Machine-learning estimates, not calculations

Pnma CsPbBr3(010) on Pnma SrZrO3(010); ML-r2SCAN+rVV10; work of interfacial separation 0.97 J/m2
hexagonal PtSn(10-11) on a rhombohedral bismuth(01-12) substrate; ML-r2SCAN+rVV10; work of interfacial separation 1.77 J/m2
hexagonal Ta3AlC2(0001) on an orthorhombic beryllium aluminate (100) substrate; ML-r2SCAN+rVV10 (remark: this method failed a lab check: work of separation); work of interfacial separation 2.37 J/m2
ruthenium aluminide (110) deposited on divanadium carbide (111); ML-r2SCAN+rVV10 (remark: this method has passed no lab check, and failed one on pairs that react); work of separation (WoS) 3.94 J/m2
tetragonal manganese dioxide (110) on a cubic germanium telluride (100) substrate; ML-r2SCAN+rVV10; work of interfacial separation 1.14 J/m2
Fd-3m MgAl2O4(110) on Pnma SrZrO3(001); ML-r2SCAN+rVV10; work of interfacial separation 2.7 J/m2
tetragonal ditantalum silicide (101) on a tetragonal PaAs2(001) substrate; ML-r2SCAN+rVV10; work of interfacial separation 2.47 J/m2
orthorhombic dinickel silicide (001) on a cubic HfW2(100) substrate; ML-r2SCAN+rVV10; work of interfacial separation 5.22 J/m2